# Learned estimates of DFT results for real and hypothetical materials

Crystal & Symmetry & Functional & Distance to the next conduction band [eV] \\
\hline
Al2Hg2GeSe5O2 & I41md & ML-r2SCAN+rVV10 & 1.21 \\
Si11H16N2O5S & P1 & ML-r2SCAN+rVV10 & 0.27 \\
Mg$_{3}$ZnTeO$_{3}$ & Pnma & ML-r2SCAN+rVV10 & 0.75 \\
Sm$_{2}$Mg$_{2}$PdO$_{7}$ & P$\bar{4}$2$_{1}$m & ML-r2SCAN & 0.04 \\
Ba$_{3}$Sr$_{3}$Sb$_{4}$Ag$_{2}$ & P$\bar{6}$2m & ML-r2SCAN+rVV10 & 0.06 \\
RbMoHP$_{2}$O$_{9}$ & P2$_{1}$/c & ML-r2SCAN & 0.00 \\
FeO(NO$_{3}$) & Aem2 & ML-r2SCAN+rVV10 & 0.05 \\
RbHoTa2O7 & P4/mmm & ML-r2SCAN & 0.18 \\
SrThSb$_{2}$ & P2$_{1}$/m & ML-r2SCAN+rVV10 & 0.41 \\
Ba$_{2}$CuAsO & P2$_{1}$/m & ML-r2SCAN & 0.14 \\
RbNdP4O12 & C2/c & ML-r2SCAN & 0.54 \\
LiMgRhF$_{6}$ & P4$_{2}$nm & ML-r2SCAN & 0.01 \\
Rb$_{2}$PoBr$_{6}$ & I4/m & ML-r2SCAN+rVV10 & 0.74 \\
RbHN4O4Cl6 & C2/c & ML-r2SCAN+rVV10 & 0.01 \\
Rb$_{3}$Ag$_{2}$Cl$_{5}$ & Cc & ML-r2SCAN+rVV10 & 1.05 \\
LiNO₂·H₂O & P2₁/c, monoclinic & ML-r2SCAN+rVV10 & 0.00 \\
Rb$_{2}$Ag$_{2}$P$_{2}$S$_{6}$ & C2/m & ML-r2SCAN+rVV10 & 0.69 \\
Cs$_{3}$RbGe$_{2}$Bi$_{2}$ & P3m1 & ML-r2SCAN+rVV10 & 0.33 \\
Si$_{8}$H$_{14}$N$_{2}$O$_{5}$ & Cc & ML-r2SCAN+rVV10 & 0.05 \\
Cd$_{2}$AuGaSe$_{2}$S$_{2}$ & Cm & ML-r2SCAN & 1.89 \\
La$_{2}$H$_{2}$At$_{3}$Cl & P$\bar{3}$m1 & ML-r2SCAN+rVV10 & 0.07 \\
Y2PoO2 & I4/mmm & ML-r2SCAN & 0.91 \\
CaF₆Si & R3̄ & ML-r2SCAN & 2.27 \\
Rb$_{2}$LiScF$_{6}$ & R$\bar{3}$ & ML-r2SCAN & 0.00 \\